formula  theory  remark  unrelaxed work of adhesion [J m-2]
crystalline Al3RhC4 on amorphous Al2O3 with 7 O/nm² between them  ML-r²SCAN  a learned potential made the glass  2.19